Task: estimate the ML-DFT (r2SCAN) result for the (001) surface of PtO (space group P42/mmc) (from the bulk band edges).
Answer: ionization potential (IP) 6.10 eV

Task: estimate the ML-DFT (r2SCAN) result for TaRh3 on top of diamond(110).
Answer: interfacial energy γ 4.39 J/m²